Surrogate-model predictions

## zircon-type ZrSiO₄ in I4₁/amd, Sbᵢ diffusion, 5+ charge state
ML-predicted r2SCAN results
migration barrier: 1.81 eV

## HfO2 in P21/c, vanadium migration by the interstitial mechanism, monoclinic, charge 0
ML-predicted HSE06 results
migration barrier: 2.71 eV

## ZrO2 in P42/nmc, Nb migration by the vacancy mechanism, tetragonal, on Zr's site, paired with a vacancy of Zr, charge -3
ML-r2SCAN results
migration barrier: 3.4 eV

## SnO in P4/nmm, Co migration by the interstitial mechanism, tetragonal, charge +1
ML-predicted r2SCAN results
migration barrier: 0.77 eV

## HfZrO4 in Pc, Te migration by the interstitial mechanism, ordered ferroelectric, charge +4
ML-predicted r2SCAN results
migration barrier: 1.98 eV

## Co in P63/mmc, Lu migration by the vacancy mechanism, hcp, on Co's site, paired with a vacancy of Co
estimated r2SCAN results
migration barrier: 1.21 eV

## bixbyite yttrium sesquioxide in Ia3̄, diffusion of oxygen-site chlorine via oxygen vacancies, 3+ charge state
surrogate HSE06 results
migration barrier: 1.74 eV

## zinc-blende boron monoarsenide in F4̄3m, Sbᵢ diffusion, 1+ charge state
ML-estimated r2SCAN results
migration barrier: 1.72 eV